Crystal	Symmetry	Functional	Result
RbBaI3	Pnma	ML-r²SCAN	electronic permittivity by r2SCAN 3.2
Ba6 F6 Mn6 O3 S2 Se4	P-1, No. 2	ML-HSE	electronic permittivity 4.4
ZnSc2GeO6	R3	ML-r²SCAN and PBEsol	electronic permittivity 4.7
Cu2 S7 Th3	P1, No. 1	ML-HSE	electronic permittivity 7.4
Ba2 In1 Se5 Sm1	Cmc21, No. 36	ML-r²SCAN	electronic permittivity by r2SCAN 6.2
Mg9V2O12	C2/m	ML-HSE	electronic permittivity 3.3
Hf3 Mo1 N6	Pc, No. 7	ML-r²SCAN	electronic permittivity 11
As2 O6 Sr1	C2/c, No. 15	ML-r²SCAN	electronic permittivity 3.0
Al2In4Fe3S12	P-3m1	ML-HSE06+D3	electronic permittivity 5.7
B2 K3 O6 Y1	Pnnm, No. 58	ML-HSE	electronic permittivity 2.6
N3 O1 Sb1	P212121, No. 19	ML-HSE	electronic permittivity 4.5
Al3 N20 Sc16 Y1	P63/mmc, No. 194	ML-r²SCAN	electronic permittivity 8.0